Within ML-DFT (r2SCAN), Zn$_4$OF$_6$ in No. 19 is found to have a maximum shear piezoelectric charge constant of 4 pC/N.
Within ML-r2SCAN shifted to the HSE06 gap + spin-orbit coupling, CsTlPbBr$_4$ in No. 107 is found to have an index of refraction along c at a wavelength of 589 nm of 2.2.